Estimates for ideal, clean interfaces

| compound | functional | remark | W_sep [J/m²] |
|---|---|---|---|
| TiN(001)/PdCoO2(01−12) | estimated r2SCAN+rVV10 | this method has passed no lab check, and failed one on pairs that react | 1.81 |
| rhombohedral NaNO3(10-14) on an orthorhombic Sr2Ge(010) substrate | estimated r2SCAN+rVV10 | - | 0.88 |
| cubic Nb3Sn(110) on a hexagonal LiPd(10-10) substrate | estimated r2SCAN+rVV10 | - | 3.72 |
| I4/mmm In(110) on I41/a CaWO4(001) | estimated r2SCAN+rVV10 | this method failed a lab check: work of separation | 0.36 |
| hexagonal NiSb(10-11) on a monoclinic Pd7Se2(001) substrate | estimated r2SCAN+rVV10 | - | 2.59 |
| P4/mbm Hf3Si2(110) on I4/mcm Ta5Ge3(110) | estimated r2SCAN+rVV10 | - | 4.51 |
| tetragonal Zr2Si(001) on a cubic Mg3NF3(100) substrate | estimated r2SCAN+rVV10 | this method failed a lab check: work of separation | 1.68 |
| Pnnm CuSe2(101) on P4/mmm CoPt(001) | estimated r2SCAN+rVV10 | - | 2.75 |
| P3121 GaPO4(0001) on P63/mmc Na3P(10-10) | estimated r2SCAN+rVV10 | - | 2.65 |
| bct In(101) on a zinc-blende BN(111)B substrate | estimated r2SCAN+rVV10 | this method failed a lab check: work of separation | 1.21 |
| rhombohedral KDyS2(0001) on a cubic InP(111)B substrate | estimated r2SCAN+rVV10 | - | 0.56 |
| orthorhombic CaTi2O4(001) on a cubic FeNi3(111) substrate | estimated r2SCAN+rVV10 | - | 2.56 |
| Pnma Sb2S3(100) on Fm-3m KI(100) | estimated r2SCAN+rVV10 | - | 0.21 |
| monoclinic CoGe(110) on a face-centered cubic Pt(100) substrate | estimated r2SCAN+rVV10 | - | 4.07 |
| Al(111)/Pt-terminated PtCoO2(0001) | estimated r2SCAN+rVV10 | this method has passed no lab check, and failed one on pairs that react | 5.79 |
| chalcopyrite AgAlTe2(110) on a cubic CoO(100) substrate | estimated r2SCAN+rVV10 | - | 0.71 |
| pyrochlore Bi2Ru2O7(111) on a hexagonal CuS(0001) substrate | estimated r2SCAN+rVV10 | - | 1.42 |
| tetragonal Hf2Si(001) on a cubic TiW(100) [bcc (100)] substrate | estimated r2SCAN+rVV10 | - | 4.68 |
| cubic NiAl(110) on an α-Ti2Se(100) substrate | estimated r2SCAN+rVV10 | - | 2.57 |
| Cr(110) on VB(101) (CrB structure) | estimated r2SCAN+rVV10 | this method has passed no lab check, and failed one on pairs that react | 4.41 |
| tetragonal TaP(101) on a H-phase Ti2AlN(0001) substrate | estimated r2SCAN+rVV10 | - | 4.46 |
| Rh(111)/V2C(111) | estimated r2SCAN+rVV10 | this method has passed no lab check, and failed one on pairs that react | 4.67 |
| CsCl-type YbPd(110) on a cubic Li2S(110) substrate | estimated r2SCAN+rVV10 | this method failed a lab check: work of separation | 0.92 |
| P-3m1 MgAl2C2(0001) on F-43m GaSb(111)A | estimated r2SCAN+rVV10 | - | 0.81 |